Al₀.₅B₀.₅O₁.₀₉N₀.₂₇/Si stack / ML-r²SCAN with hybrid band edges (remark: a learned potential made the glass; this method failed a lab check) / electron tunneling barrier 2.2 eV
(011̄2) CeNa₂O₁₂Se₃ surface (space group R3̄m) / ML-RPBE / DFT (RPBE) adsorption energy for N* 3.0 eV
monolayer arsenene on Cu(100) / ML-r²SCAN+rVV10 with HSE06 band edges (remark: this method failed a lab check) / n-type Schottky barrier height 0.7 eV
amorphous Co₇₈P₁₃B₅Fe₄ / ML-r2SCAN (remark: a learned potential made the glass; the modulus is about 15% above a fully relaxed glass's) / Young's modulus 160 GPa
F₂OSe₂Sr₂V₂ (space group I4/mmm) / ML-r2SCAN / average electron effective mass 1.1 m_0
Y contact to CdTe(001) / ML-r2SCAN / interfacial energy -2.0 J m⁻²
(001) CdSe₄SiTa₂ surface (space group I4̄2m) / ML-r2SCAN / ΔE_O* (r2SCAN) 0.6 eV
Nb₃Ga₂ contact to CdTe(001) / ML-r²SCAN with HSE06 band edges (remark: this method failed a lab check) / n-type Schottky barrier height 0.5 eV
TiSe₂ contact to monolayer GeS / ML-r²SCAN+rVV10 / unrelaxed work of separation W_sep 0.3 J m⁻²
Cs₂S₂Te (space group Cmc2₁) / ML-r²SCAN and r²SCAN+rVV10 / electronic contribution to the dielectric constant 4.9
Ba₂Nb₅O₉(001) (P4/mmm)/SiO₂(101) (I4̄2d) stack, fit 2 / ML-r²SCAN+rVV10 with HSE06 band edges (remark: this method failed a lab check) / n-type Schottky barrier height 2.2 eV
IrO₂(110) contact to monolayer MoSSe (S side down) / ML-r²SCAN+rVV10 / unrelaxed work of separation W_sep 0.5 J m⁻²